## a-HfO$_{2}$–PdPb interface
ML-r2SCAN results
remark: a learned potential made the glass
ideal work of separation with unrelaxed surfaces: 0.2 J m⁻²

## CuInTe₂ (copper indium ditelluride) (I-42d), samarium replacing copper
ML-HSE06 results
remark: further charges may be stable; 4f levels left out
E(+/0) - E$_{VBM}$: 0.9 eV

## a-Zn$_{0.5}$Ta$_{0.5}$O$_{1.5}$N$_{0.17}$/InP
ML-r2SCAN with hybrid band edges results
remark: a learned potential made the glass; this method failed a lab check
conduction band offset (CBO, Zn$_{0.5}$Ta$_{0.5}$O$_{1.5}$N$_{0.17}$ relative to InP): 1.9 eV

## ordered Zr$_{0.75}$Ti$_{0.25}$O$_{2}$ (P2$_{1}$)
ML-r2SCAN results
high-frequency dielectric constant: 5.3

## amorphous SiO$_{2}$/HfO$_{2}$ interface modified by an oxide layer of 75 at.% Ra and 25 at.% Sr on a cation basis
ML-r2SCAN results
remark: a learned potential made the glass; this method failed a lab check; the HfO2 is largely crystalline
ΔVt: -1.19 V

## Cu$_{2}$SeO$_{4}$ (P3m1)
ML-r2SCAN results
electronic dielectric permittivity ε$_{el}$ (r2SCAN meta-GGA): 5.1

## TiCaTeO$_{6}$ (P$\bar{1}$)
ML-HSE06 results
estimated band-gap energy: 4.4 eV

## melt-quenched amorphous 59.3ZnO-30.8SiO$_{2}$-9.9P$_{2}$O$_{5}$ (mol%)
ML-r2SCAN+rVV10 results
remark: a learned potential made the glass
formation energy: -2.3 eV/atom

## Zr(0001) on SrHfO3(001) (orthorhombic perovskite structure)
ML-r2SCAN+rVV10 results
remark: this method failed a lab check
reversible work per unit area to separate the interface into two free surfaces: 2.1 J m⁻²

## Be$_{7}$Pd$_{8}$ (111) (Pm$\bar{3}$m)
ML-r2SCAN results
surface energy σ: 2.0 J m⁻²

## Pt2CuAl (I4/mmm), (112) surface
ML-r2SCAN results
O adsorption energy (r2SCAN): 0.3 eV

## P63/mmc Tb(0001) on Pnma FeB(210)
ML-r2SCAN+rVV10 results
remark: this method failed a lab check
work per unit area to separate the interface into two free surfaces: 3.7 J m⁻²

## armstrongite (CaZrSi$_{6}$O$_{15}$·2H$_{2}$O)
ML-HSE06 results
estimated band-gap energy: 6.8 eV

## Ca2Pd3PtGa4 (P-4m2)
ML-r2SCAN results
G-modulus: 20 GPa

## amorphous Ti87Si13 oxide
ML-r2SCAN results
remark: a learned potential made the glass
static k value: 24

## melt-quenched amorphous Ta$_{0.59}$Si$_{0.41}$O$_{1.423}$N$_{0.581}$
ML-r2SCAN results
remark: a learned potential made the glass
estimated bandgap with tail states: 2.5 eV